Rough figures, taken from calculations and perturbed at random

approximate HSE06 gives Mg on the Hf site next to Zr on the Hf site in m-HfO2 (remark: the host may rearrange around Mg_Hf–Zr_Hf(+1); a lower state of Mg_Hf–Zr_Hf(+1) may be missing; the host may rearrange around Mg_Hf(+1)) a binding energy (positive if they attract) (Mg_Hf(+1) + Zr_Hf(0) → Mg_Hf–Zr_Hf(+1)) of -0.07 eV.